Machine-learning estimates for known or invented materials (not simulated directly).

When CNZn2Zr4 [P-3m1, no. 164] is calculated with ML-r²SCAN, the crystallographic density D_x is 6.5 g/cm3.